However they are worded, all statements below give machine-learned estimates of the named method's results, not calculations or measurements. Some random noise has been added.

ML-r2SCAN | an extra N atom between lattice sites placed at the Ni3Ge-on-Si(111) interface (remark: an idealized interface) | bulk-to-interface transfer energy (dopant energy at the best interface site minus that in the semiconductor) | -2.7 eV
The ML-r2SCAN result for the segregation energy (dopant energy at the best interface site minus that inside the semiconductor) of N at an interstitial site where OsO2 meets SiGe(100) (remark: an idealized interface) is -1.9 eV.
With ML-r2SCAN, the segregation energy (negative when the best interface site is more stable than a site inside the semiconductor) for As substituting for Si located at the Si(100)/Lu5Si3 boundary (remark: an idealized interface) is about -1.4 eV.
Next is N on the Ge sublattice placed at the MnSi (FeSi type)-on-Ge(100) interface (remark: an idealized interface), where ML-r2SCAN puts the segregation energy at -1.9 eV.
Checked the ML-r2SCAN interface segregation energy (referenced to the dopant inside the semiconductor, negative if the best interface site attracts it) for an interstitial Nb atom at the interface of Sr on Si(110) (remark: an idealized interface) and got about -1.5 eV.
Applied to Te at a site normally held by Si at the interface that SiGe(110) forms with Zn (hcp) (remark: an idealized interface), ML-r2SCAN gives the interfacial dopant segregation energy as about -2.1 eV.
Within the ML-r2SCAN approximation, the interface segregation energy (referenced to the dopant inside the semiconductor, negative if the best interface site attracts it) for a single Au interstitial at the buried interface of Au (fcc)-covered Ge(111) (remark: an idealized interface) takes the value -1.4 eV.
The entry for a substitutional S atom at the interface of Si(100) with an overlayer of Zn (remark: an idealized interface) records the ML-r2SCAN interface segregation energy (lowest-energy interface site minus semiconductor bulk site) as about -2.1 eV.
ML-r2SCAN | the S-on-Si substitution placed at the Pd2Ge (Fe2P type)-on-Si(111) interface (remark: an idealized interface) | interface segregation energy (lowest-energy interface site minus semiconductor bulk site) | about -1.7 eV
ML-r2SCAN minimum segregation energy (interface minus semiconductor interior, at the most favourable site) for an interface between Ru2Si and SiGe(110) containing Mg occupying one Si site (remark: an idealized interface): -2.1 eV.
The ML-r2SCAN value of the energy of segregation (dopant at the optimal interface site minus dopant in the semiconductor) for the Be-on-Si substitution at an interface site in the Pt/Si(111) stack (remark: an idealized interface) is -1.9 eV.
The table lists the ML-r2SCAN energy of segregation (dopant at the optimal interface site minus dopant in the semiconductor) for substitutional Se on the Si site at the interface that SiGe(100) forms with VSi2 (remark: an idealized interface) as about -2.2 eV.
Q: What is the ML-r2SCAN interface segregation energy (referenced to the dopant inside the semiconductor, negative if the best interface site attracts it) for Te occupying one Si site at the interface that SiGe(110) forms with PdTe2 (remark: an idealized interface)? A: -1.9 eV.
Checked the ML-r2SCAN dopant segregation energy (positive if the dopant prefers the semiconductor interior to every interface site) for one Al atom in place of a host Si atom located at the SiGe(100)/SrO boundary (remark: an idealized interface; a learned potential made the glass) and got about -0.1 eV.
At the ML-r2SCAN level, the segregation energy (negative when the best interface site is more stable than a site inside the semiconductor) for the S-on-Si substitution at the Rh2Sn/Si(111) interface (remark: an idealized interface) is -1.6 eV.
Method: ML-r2SCAN; property: segregation energy (final minus initial energy as the dopant leaves the semiconductor interior for the best interface site); structure: the RhSi/Ge(110) interface with an interstitial B atom (remark: an idealized interface); value: about -2.7 eV.
The ML-r2SCAN number for the minimum segregation energy (interface minus semiconductor interior, at the most favourable site) of B occupying one Si site sitting between the Pt3Sn (relaxed from COD 1523555) film and the Si(100) surface (remark: an idealized interface) is -0.5 eV.
